# A fitted model's guesses for known or invented materials (not simulated directly)

| Compound | Symmetry | Case | Theory | Ionisation energy [eV] |
|---|---|---|---|---|
| TiO(NO2)(NO3) | P-1 | (010) surface, from the bulk band edges | ML-r2SCAN+U | 7.98 |
| CuGa5S8 | P6mm | (21-31) face, from the bulk band edges | ML-r2SCAN meta-GGA | 5.61 |
| CaYCuSe2S | Cmcm | (011) surface, from the bulk band edges | ML-r2SCAN meta-GGA | 5.63 |
| Cr3Na3S8Sn | R-3m | (01-18) face, from the bulk band edges | ML-HSE06 hybrid DFT | 6.01 |
| KO5SiTa | C2/c | (001) face, from the bulk band edges | ML-r2SCAN meta-GGA | 7.29 |
| AsNa2Rb | Fm-3m | (100) face, from the bulk band edges | ML-r2SCAN+rVV10 | 1.89 |
| C23H30O9 | P1 | (100) face, from the bulk band edges | ML-HSE06 hybrid DFT | 6.08 |
| Hf2N2O | P-3m1 | (01-11) surface, from the bulk band edges | ML-r2SCAN meta-GGA | 5.18 |
| BiFeNa8PuSe8 | P-1 | (011) face, from the bulk band edges | ML-HSE06 hybrid DFT | 4.30 |
| Al31BiN32 | P-43m | (211) face, from the bulk band edges | ML-HSE06 hybrid DFT | 5.28 |
| Ti3N4 | I-43d | (100) surface, from the bulk band edges | ML-r2SCAN meta-GGA | 4.12 |
| CdSiTe3 | I-42d | (102) face, from the bulk band edges | ML-HSE06 hybrid DFT | 5.81 |